formula & space group & case & functional & remark & result \\
\hline
cubic Laves phase YRh$_2$(100)/cubic cesium fluoride (100), lattice match 2 & - & - & ML-r²SCAN+rVV10 with HSE06 band edges & this method failed a lab check & barrier height Φ$_{Bn}$ 0.93 eV \\
cubic InGa$_4$Bi & F-43m & - & ML-r2SCAN & - & plasma frequency ω$_p$ 8.32 eV \\
orthorhombic Ca$_2$NiCoMg$_2$ & Pmmm & - & ML-r2SCAN & - & estimated band-gap energy 0.00 eV \\
Th2FeC2 & I4/mmm & - & ML-r2SCAN & - & estimated band-gap energy 0.00 eV \\
orthorhombic CsCuBrCl & Fmmm & - & ML-r²SCAN+rVV10 & - & estimated band-gap energy 2.32 eV \\
monoclinic Tl$_2$SrCeSe$_4$ & P2/m & - & ML-HSE06 & - & estimated band-gap energy 0.93 eV \\
amorphous Lu0.7Si0.3O1.65 on InP & - & - & ML-r²SCAN with hybrid band edges & a learned potential made the glass; this method failed a lab check & conduction band discontinuity (Lu$_{0.7}$Si$_{0.3}$O$_{1.65}$ relative to InP) 2.92 eV \\
Re1 Se8 Zn6 & No. 43 & - & ML-HSE06 & - & estimated band-gap energy 1.17 eV \\
orthorhombic SnZrO$_4$ & Cmcm & neutral Zr vacancy, Zr-rich & ML-r2SCAN & - & defect formation enthalpy ΔH$_f$ 15.97 eV \\
amorphous Ti62La38 oxide & - & - & ML-r2SCAN & a learned potential made the glass & low-frequency dielectric constant 26.4 \\
cubic Al$_{32}$AsN$_{31}$ & P-43m & - & ML-HSE06 & - & estimated band-gap energy 3.23 eV \\
AcMg2Zn & Cmcm & (041) surface & ML-r2SCAN & - & E$_{surf}$ 0.86 J/m2 \\